Estimated by a model fitted to DFT

- 4H-SiC, Cl_Si-Sc_Si pair: ML-predicted HSE06 E_B (neutral) 2.63 eV
- β-Si3N4, nearest-neighbor pair of an extra, interstitial Na atom and Zn substituting for Si: surrogate HSE06 (remark: shallow levels aren't counted) ε(+1/0) referenced to the valence band edge 0.1 eV
- ZnS (F-43m), interstitial Ga diffusion, zinc-blende, charge +3: ML-predicted r2SCAN migration barrier 1.36 eV
- MgO, Fe substituting Mg and migrating via a Mg vacancy with charge -1, rock-salt: estimated HSE06 energy barrier for diffusion (excluding formation) 2.16 eV
- ZnTe (F-43m), Al on Zn's site next to Mo on Zn's site: ML-estimated HSE06 charge-conserving binding energy for Al_Zn(+1) + Mo_Zn(-1) → Al_Zn–Mo_Zn(0) 0.39 eV
- α-quartz SiO2, substitutional sulfur on the oxygen sublattice paired with interstitial fluorine: ML-predicted HSE06 binding energy (positive if they attract) (S_O(+1) + F_i(+1) → S_O–F_i(+2)) 2.76 eV
- Hf0.5Zr0.5O2 in hafnia's polar orthorhombic form, with Hf and Zr in alternate (001) planes, nearest-neighbor pair of interstitial Co and Al replacing a Zr atom: surrogate HSE06 binding energy (positive if they attract) (Al_Zr(0) + Co_i(+4) → Al_Zr–Co_i(+4)) 1.33 eV
- zinc-blende CdTe, mobile interstitial P with charge +5: ML-predicted HSE06 hopping barrier for long-range diffusion 1.94 eV
- HfO2, W atom at an interstitial site in the +4 charge state, monoclinic: ML-predicted r2SCAN energy barrier for diffusion (excluding formation) 2.63 eV
- YF3 (Pnma), Fe atom at an interstitial site [+2], orthorhombic: ML-HSE06 diffusion barrier 1.61 eV
- wurtzite GaN (P63mc), Ca on the Ga site beside a Br_N substitution: ML-predicted HSE06 binding energy (positive if they attract) (between neutral defects) 3.37 eV
- monoclinic ZrO2, nearest-neighbour pair of Si occupying one Zr site and interstitial H: ML-estimated HSE06 fixed-charge binding energy (q = +1) 0.7 eV
- C (Fd-3m), N atom at an interstitial site beside a Mg_C substitution: ML-HSE06 (remark: shallow levels aren't counted) +1/0 level, VBM-referenced 1.66 eV
- quartz-type GeO2, K_Ge-S_O pair: surrogate HSE06 (remark: shallow levels aren't counted) +2/+1 level, VBM-referenced 1.85 eV
- CuAu-type InGaAs2, one Sc atom in place of a host Ga atom and a single Na atom replacing In on neighbouring sites, an ordered alloy: estimated HSE06 (remark: shallow levels aren't counted) position of the -1/-2 level above the VBM 0.24 eV
- hafnon, HfSiO4, 1NN complex of one Al atom in place of a host Si atom with a vacancy left by a missing Hf atom: ML-HSE06 (remark: shallow levels aren't counted) -1/-3 ionization level above the VBM 2.05 eV
- 2H-WSe2 (P63/mmc), complex of substitutional Ga on the Se site and Nb substituting for W at nearest-neighbour separation: estimated HSE06 (remark: shallow levels aren't counted) transition level above valence band (-1/-2) 1.22 eV
- NiSi2, Ba_Ni with a neighbouring V_Ni, fluorite-type: ML-estimated r2SCAN hopping barrier for long-range diffusion 3.64 eV
- Sc2O3 (Ia-3), N(i) in charge state +1, bixbyite: ML-predicted r2SCAN diffusion barrier 1.78 eV
- diamond cubic Si (Fd-3m), nearest-neighbour configuration of N substituting for Si and the Co_i defect: ML-estimated HSE06 complex binding energy for total charge 0 1.57 eV
- CaF2 (Fm-3m), interstitial Sn [+2], fluorite-type: estimated r2SCAN hopping barrier for long-range diffusion 1.66 eV
- bulk hexagonal BN, Re_B-Sb_B pair: surrogate HSE06 energy lowering upon pairing, Re_B(+1) + Sb_B(0) → Re_B–Sb_B(+1) 0.91 eV
- B4 ZnO, P occupying one O site and the Ca_Zn substitutional defect on neighbouring sites: ML-HSE06 binding energy (positive if they attract) (Ca_Zn(0) + P_O(-1) → Ca_Zn–P_O(-1)) -0.39 eV
- 2H-MoS2 (P63/mmc), nearest-neighbour pair of the Mg-on-Mo substitution and the Mo monovacancy: surrogate HSE06 binding energy of the complex formed via Mg_Mo(-1) + v_Mo(-1) → Mg_Mo–v_Mo(-2) 1.46 eV